Throughout this document, values are a machine-learned model's estimates of what the named functional would produce, not calculations or measurements. Some random noise has been added.

Estimated binding energy of the added interstitial for a monovacancy with two Al substituted in its first shell in Ge (Fd-3m) with one Ag atom in an interstitial position attached (remark: all defects neutral) (ML-HSE06): 2.81 eV.
For the defect in Si made by adding the B_i defect to the vacancy-dopant cluster GaV, ML-HSE06 gives the interstitial trapping energy (energy before capture minus energy after, neutral charge states throughout) as 7.1 eV.
Next is substitutional Ba and the Cr-on-Ge substitution on neighbouring sites in germanium, where ML-HSE06 puts the defect binding energy (pair and separate parts all uncharged, positive means bound) at 1.9 eV.
Entry for an extra Ru atom between lattice sites directly beside the Al interstitial in SiGe (F-43m): ML-HSE06 neutral-state binding energy = 0.8 eV.
The predicted neutral-state binding energy for Cd on the Si sublattice adjacent to the N-on-Si substitution in SiGe, ordered as zinc blende (the real alloy is random), using ML-HSE06, is 1.1 eV.
Modelling an extra Ag atom between lattice sites attached to a vacant site bordered by four S in substitutional positions in germanium (remark: all defects neutral) with ML-HSE06, one finds that the binding energy of the added interstitial is 2.26 eV.
For an extra Zn atom between lattice sites and a single Ba atom replacing Si in adjacent positions in the silicon lattice, the association energy (energy released on pairing, with all species neutral) at the ML-HSE06 level of theory is 3.0 eV.
Within the ML-HSE06 approximation, the pairing energy (isolated neutral defects minus neutral pair, positive if bound) for the W_Si substitutional defect next to the Al interstitial in SiGe, ordered as zinc blende (the real alloy is random) takes the value 4.2 eV.
With exchange and correlation described by ML-HSE06, the pair stabilization energy (energy saved by combining two neutral defects into a neutral complex) for substitutional P directly beside one Ti atom in an interstitial position in germanium is about 0.5 eV.
Our ML-HSE06 estimate of the binding energy (energy released when two neutral defects form a neutral pair) for one F atom in an interstitial position with the Na_i defect as its nearest neighbour in germanium is about 1.3 eV.
